Surrogate-model predictions

Calculations on S interstitial with charge +2 in rutile GeO2 with ML-predicted r2SCAN yield an activation energy for migration of 1.48 eV.